Learned estimates of DFT results:

formula	symmetry	system	method	result
monoclinic Ag₂ZnSnTe₂S₂	#5	carriers: holes	ML-HSE06 with spin-orbit coupling where it matters, averaged at 300 K, over all directions	avg. m_h* at the HSE06 level 0.54 m₀
Sr6Nb3ZnIr3O19	Fm-3m	-	ML-r²SCAN	m_h* 2.14 m₀
triclinic C₁₈H₁₈SiGa	#2	-	ML-r2SCAN+rVV10	m_h* 5.6 m₀
orthorhombic C₁₀H₁₀NaClN₄O₄S	#18	-	ML-r2SCAN+rVV10	m_h* 11.0 m₀
orthorhombic BeH(BH₄)	#24	-	ML-r²SCAN	m_h* 1.87 m₀
triclinic LaCuS₂	#1	-	ML-r²SCAN	m_h* 1.44 m₀
K2Ga2As2O	C2/m	-	ML-r²SCAN	m_h* 0.76 m₀
orthorhombic Tl₂CeF₆	#71	-	ML-r²SCAN	m_h* 2.17 m₀